Surrogate-model predictions

| crystal | symmetry | case | theory | remark | result |
|---|---|---|---|---|---|
| 3C-SiC | - | Se-on-C substitution immediately neighbouring substitutional O on the C site | ML-estimated HSE06 | - | energy lowering upon pairing, O_C(+2) + Se_C(+2) → O_C–Se_C(+4) -1.68 eV |
| GaN | P63mc | mobile interstitial H carrying total charge -1, wurtzite | estimated HSE06 | - | kinetic barrier to long-range diffusion 1.69 eV |
| zircon, ZrSiO4 | - | complex of arsenic replacing an oxygen atom and substitutional zinc on the zirconium sublattice | ML-estimated HSE06 | shallow levels aren't counted | +1/-1 thermodynamic level (from VBM) 2.71 eV |
| monoclinic ZrO2 | - | Ag replacing a Zr atom next to a La atom occupying a Zr site | ML-HSE06 | shallow levels aren't counted | (+1/0) level measured from the valence band maximum 0.4 eV |
| monoclinic HfO2 | P21/c | Ca_Hf substitutional defect adjacent to Ca at a site normally held by Hf | ML-estimated HSE06 | shallow levels aren't counted | transition level above valence band (+1/0) 0.34 eV |
| wurtzite AlN | - | single Mn atom replacing Al as a nearest neighbour of Si substituting for Al | estimated HSE06 | - | reaction energy gain for Mn_Al(+1) + Si_Al(+1) → Mn_Al–Si_Al(+2) -0.41 eV |
| Hf0.5Zr0.5O2 in hafnia's polar orthorhombic form, with Hf and Zr in alternate (001) planes | - | complex of Ga replacing a Zr atom and Te on the O site | ML-predicted HSE06 | - | fixed-charge binding energy for Ga_Zr(-1) + Te_O(-2) → Ga_Zr–Te_O(-3) 1.11 eV |
| C | Fd-3m | Al_C substitution next to cadmium substituting for carbon | ML-estimated HSE06 | - | binding energy (positive if they attract) (Al_C(+1) + Cd_C(+1) → Al_C–Cd_C(+2)) 4.75 eV |
| CuAu-I ordered InGaAs2 | P-4m2 | single Cd atom replacing In directly beside one B atom in place of a host In atom, an ordered alloy | ML-estimated HSE06 | - | binding energy in the neutral charge state 0.02 eV |
| zinc-blende SiGe | F-43m | Sb_Si-Co_i complex, an ordered alloy | ML-predicted HSE06 | - | defect-pair binding energy for Sb_Si(+1) + Co_i(0) + e⁻ → Sb_Si–Co_i(0) 0.19 eV |
| h-BN | P63/mmc | Sc on B's site next to interstitial O | ML-predicted HSE06 | shallow levels aren't counted | transition level above valence band (-1/-2) 3.23 eV |
| ZnSe | F-43m | W in interstitial configuration carrying total charge +1, zinc-blende | ML-predicted r2SCAN | - | migration barrier 0.67 eV |
| quartz (SiO2) | P3221 | vacancy left by a missing O atom and an interstitial K atom on neighbouring sites | ML-HSE06 | - | Fermi-level-dependent binding energy at mid-gap 0.15 eV |
| wurtzite ZnO | - | 1NN complex of the N interstitial with Br substituting for O | ML-predicted HSE06 | shallow levels aren't counted | transition level above valence band (+1/0) 1.02 eV |
| sapphire (Al2O3) | - | one Na atom in an interstitial position and an extra C atom between lattice sites side by side | ML-predicted HSE06 | shallow levels aren't counted | (+5/+3) level measured from the valence band maximum 1.73 eV |
| zinc-blende InP | - | Al_In-Sr_In complex | ML-predicted HSE06 | - | equilibrium binding energy at mid-gap 0.1 eV |
| zinc-blende GaAs | F-43m | nearest-neighbour configuration of one In atom in place of a host Ga atom and the P_As substitutional defect | ML-estimated HSE06 | - | complex binding energy, In_Ga(0) + P_As(0) → In_Ga–P_As(0) 0.07 eV |
| BAs | F-43m | interstitial Sb in charge state -1, zinc-blende | estimated r2SCAN | - | migration barrier 1.67 eV |
| silicon | - | +3 state of interstitially diffusing Sc | ML-predicted r2SCAN | - | hopping barrier for long-range diffusion 1.44 eV |
| hafnon (HfSiO4) | - | Si monovacancy adjacent to K occupying one Si site | ML-estimated HSE06 | - | binding energy (attraction positive) for K_Si(-1) + v_Si(0) → K_Si–v_Si(-1) 3.17 eV |
| bixbyite Y2O3 | - | Na_Y substitution paired with phosphorus in place of one yttrium atom | surrogate HSE06 | - | charge-conserving binding energy for Na_Y(-2) + P_Y(0) → Na_Y–P_Y(-2) 0.35 eV |
| bulk 2H-WS2 | - | N_S-Zr_W complex | estimated HSE06 | shallow levels aren't counted | energy of the -2/-3 transition above the valence band top 1.35 eV |
| InGaZnO4 | P2/m | interstitial Mn diffusion, ordered crystalline, charge +4 | surrogate r2SCAN | - | diffusion barrier 1.4 eV |
| anatase TiO2 | - | Cu on interstitial sites [+3] | ML-predicted r2SCAN | - | hopping barrier for long-range diffusion 0.97 eV |